Predictions of a model fitted to DFT for possibly hypothetical materials (not simulated directly):

In2Sn2C4N2H16S7 in No. 15 / ML-hybrid DFT (HSE06) / estimated band gap: 3.4 eV
Y3Al5O12 in No. 230 / ML-DD-r2SCANH with spin-orbit coupling / estimated band gap: 7.9 eV
Ba3Sr2Zn5C10O30 in R-3 / ML-hybrid DFT (HSE06) / estimated band gap: 6.2 eV
BaLa2PbTi2O9 in No. 14 / ML-hybrid DFT (HSE06) / estimated band gap: 3.7 eV
V3In4CoF8 in R-3m / ML-hybrid DFT (HSE06) / estimated band gap: 0.1 eV
CaZr2F11 in Ibam / ML-hybrid DFT (HSE06) / estimated band gap: 0.1 eV
KBi2F8 in No. 12 / ML-hybrid DFT (HSE06) / estimated band gap: 0.0 eV
Rb4Na2Br3O in No. 167 / ML-hybrid DFT (HSE06) / estimated band gap: 1.1 eV